Output of a DFT surrogate for possibly hypothetical materials (not first-principles results)

When trigonal Na4LiF5 (P3m1) is calculated with ML-r2SCAN+U, the effective mass of a hole (m*h) is 8.5 m_e.

When monoclinic LaLuMoO6 (Pc) is calculated with ML-r2SCAN+U, the effective mass of a hole (m*h) is 5.0 m_e.